Predictions of a model fitted to DFT for materials that may not exist (not simulated directly)

Calculations on interstitial H in Ga3O3(PO4) in R3m with ML-DFT-HSE06 (remark: further charges may be stable) yield an ε(+/0) − Ev of 5.05 eV.